Surrogate-model predictions

ML-predicted HSE gives Re on Hf's site next to interstitial Li in HfO2 in Pca21 (remark: shallow levels aren't counted) a (+4/+3) thermodynamic transition level above the valence band edge of 2.16 eV.

estimated HSE gives a substitutional Se impurity at the Te site neighboring a substitutional P impurity at the Te site (Se_Te–P_Te) in zinc-blende ZnTe a binding energy of the complex (positive if bound) for Fermi level at the valence band maximum of 0.08 eV.

ML-r²SCAN predicts that Ta migration by the interstitial mechanism in GaSb in F-43m (zinc-blende, charge +2) has a migration barrier of 1.52 eV.

ML-HSE predicts that Be on the In site adjacent to B on the Zn site in Ga1 In1 O4 Zn1 in P2/m (ordered alloy phase) has a binding energy of the complex (positive if bound) for (B_Zn-Be_In) (q = 0) formed from B_Zn (q = +1) + Be_In (q = -1) of 0.44 eV.